ML-hybrid DFT (HSE06) predicts that TaCd₂N₃ (space group Cmc2₁, #36) has a predicted band gap of 2.38 eV. ML-hybrid DFT (HSE06) gives Th9Pa6Zn2HgSe12 (space group I-42d) a predicted band gap of 0.00 eV.